ZnTi2N3 (R3m) / ML-r2SCAN+rVV10 / reflectance (650 nm) 27.2 %